Machine-learning estimates, not calculations

[ML-r²SCAN+rVV10] Pt₃Te₄(0001) [R-3m]/CsN₃(110) [I4/mcm] (remark: this method failed a lab check: work of separation): separation work = 0.13 J m⁻²
[ML-r²SCAN+rVV10] ScAl₃(100) [Pm-3m]/CaAg(010) [Cmcm]: separation work = 1.58 J m⁻²